Estimates for ideal, clean interfaces

With ML-predicted r2SCAN+rVV10, we obtain for the hexagonal Zr(10-10)/chalcopyrite AgGaTe2(101) interface (remark: this method failed a lab check: work of separation) a work of separation of 2.53 J/m².
With ML-predicted r2SCAN+rVV10, we obtain for AgMg(110) on O-terminated PtCoO2(0001) (delafossite structure) (remark: this method has passed no lab check, and failed one on pairs that react) a work of separation of 3.86 J/m².
With ML-predicted r2SCAN+rVV10, we obtain for Pm-3m TmAu(110) on P-3m1 La2O2S(0001) (remark: this method failed a lab check: work of separation) a work of separation of 1.4 J/m².
With ML-predicted r2SCAN+rVV10, we obtain for the tetragonal FePd(001)/tetragonal Sr4As2O(001) interface (remark: this method failed a lab check: work of separation) a work of separation of 1.72 J/m².
Calculations on the hexagonal Pt2Si3(0001)/full-Heusler Co2FeAl(100) interface with ML-predicted r2SCAN+rVV10 yield a work of separation of 4.13 J/m².
Calculations on RuAl(110) on Zr-terminated SrZrO3(101) (orthorhombic perovskite structure) with ML-predicted r2SCAN+rVV10 (remark: this method failed a lab check: a work of adhesion's change between two substrates) yield a work of separation of 1.53 J/m².
With ML-predicted r2SCAN+rVV10, we obtain for the tetragonal TaRu(101)/cementite-type Cr3C(010) interface a work of separation of 5.48 J/m².
Calculations on the tetragonal ZnGeAs2(110)/orthorhombic Sr2Ta2O7(010) interface with ML-predicted r2SCAN+rVV10 yield a work of separation of 0.66 J/m².
With ML-predicted r2SCAN+rVV10, we obtain for the cubic Mo3Ge(110)/orthorhombic V2C(010) interface a work of separation of 5.48 J/m².
Calculations on the tetragonal TiSb2(110)/tetragonal Hf3Ge2(110) interface with ML-predicted r2SCAN+rVV10 yield a work of separation of 2.79 J/m².
Calculations on Pmmn RuB2(001) on Fm-3m Al(111) with ML-predicted r2SCAN+rVV10 yield a work of separation of 4.11 J/m².
Calculations on the tetragonal MoSi2(001)/orthorhombic Ni2Si(100) interface with ML-predicted r2SCAN+rVV10 yield a work of separation of 4.33 J/m².
Calculations on P21212 As2SO6(001) on P63/mmc BaAgP(10-12) with ML-predicted r2SCAN+rVV10 yield a work of separation of 0.8 J/m².
Calculations on Hf(0001) on ZrSiO4(100) (zircon structure) with ML-predicted r2SCAN+rVV10 (remark: this method failed a lab check: a work of adhesion's change between two substrates) yield a work of separation of 1.83 J/m².
With ML-predicted r2SCAN+rVV10, we obtain for the hexagonal La(0001)/cubic BaSe(100) interface (remark: this method failed a lab check: work of separation) a work of separation of 0.81 J/m².
With ML-predicted r2SCAN+rVV10, we obtain for the cubic Fe3O4(111)/hexagonal WSe2(0001) interface (remark: this method failed a lab check: work of separation) a work of separation of 0.26 J/m².
With ML-predicted r2SCAN+rVV10, we obtain for the orthorhombic TcP3(100)/hexagonal ZnO(10-10) interface a work of separation of 1.47 J/m².
Calculations on the tetragonal WSi2(101)/tetragonal MoB(001) interface with ML-predicted r2SCAN+rVV10 yield a work of separation of 3.66 J/m².
With ML-predicted r2SCAN+rVV10, we obtain for the face-centered cubic Rh(111)/orthorhombic Cu3Sn(100) interface a work of separation of 4.1 J/m².
Calculations on the tetragonal Bi2O2Te(103)/orthorhombic PbCl2(001) interface with ML-predicted r2SCAN+rVV10 yield a work of separation of 0.4 J/m².
With ML-predicted r2SCAN+rVV10, we obtain for the orthorhombic CuTe(001)/cubic SrF2(110) interface (remark: this method failed a lab check: work of separation) a work of separation of 0.24 J/m².
With ML-predicted r2SCAN+rVV10, we obtain for I-42d ZnSnAs2(110) on F-43m InAs(110) a work of separation of 1.43 J/m².
Calculations on P-62m TaN(10-10) on P63/mcm Ta5N6(0001) with ML-predicted r2SCAN+rVV10 yield a work of separation of 3.56 J/m².
With ML-predicted r2SCAN+rVV10, we obtain for the tetragonal Zr2Ni(101)/trigonal SiTe2(0001) interface a work of separation of 3.03 J/m².
Calculations on the tetragonal CuInS2(110)/trigonal Si3N4(10-10) interface with ML-predicted r2SCAN+rVV10 yield a work of separation of 1.77 J/m².
With ML-predicted r2SCAN+rVV10, we obtain for the hexagonal NbN(10-12)/cubic FeCo(110) interface a work of separation of 3.82 J/m².
With ML-predicted r2SCAN+rVV10, we obtain for the tetragonal Pd4S(110)/orthorhombic PdGe(011) interface a work of separation of 3.2 J/m².
Calculations on Fm-3m SnF3(111) on P63mc GaN(10-10) with ML-predicted r2SCAN+rVV10 yield a work of separation of 1.13 J/m².
Calculations on the hexagonal Ta2AlC(0001)/hexagonal MgB2(0001) interface with ML-predicted r2SCAN+rVV10 yield a work of separation of 8.21 J/m².
With ML-predicted r2SCAN+rVV10, we obtain for the full-Heusler Co2FeAl(100)/orthorhombic V6Si5(010) interface a work of separation of 4.64 J/m².
With ML-predicted r2SCAN+rVV10, we obtain for the hexagonal MoP(10-10)/cubic TiW(111) [bcc (111)] interface a work of separation of 4.17 J/m².
Calculations on the bct In(101)/orthorhombic inverse perovskite Sr3SiO(010) interface with ML-predicted r2SCAN+rVV10 (remark: this method failed a lab check: work of separation) yield a work of separation of 1.2 J/m².